Hg₂GaO₂N (Cmc2₁, No. 36), (100) face, from the bulk band edges; ML-r2SCAN; ionization potential 5.6 eV
ZnSTe (Te fraction 0.875)/AlGaP (Al fraction 0.5) heterostructure, coherently strained to (001)-oriented InP; ML-HSE06 with spin–orbit coupling (remark: this method failed a lab check); VBO (ZnS₀.₁₂₅Te₀.₈₇₅ − Al₀.₅Ga₀.₅P) 0.3 eV